# ML estimates for possibly hypothetical materials (not first-principles results)

formula; method; W_ad (unrelaxed) [J/m2]
monolayer MoSe2 on TaS2; ML-r2SCAN+rVV10; 0.4